Estimated by a model fitted to DFT

We ran ML-estimated HSE06 on a complex of a P atom occupying a Hf site and Sr on the Hf site in monoclinic HfO2 and found that its binding energy for E_F pinned at mid-gap is 1.3 eV.